Compound  Space group  Method  Remark  Result
Y₆Si₂BiIr₁₅  P3̄m1  ML-r2SCAN  -  phonon-limited resistivity at 300 K 103 μΩ cm
amorphous SiO2/HfO2 with an oxide layer of 50% B and 50% Gd  -  ML-r2SCAN  a learned potential made the glass; this method failed a lab check; the HfO2 is largely crystalline  threshold shift -0.32 V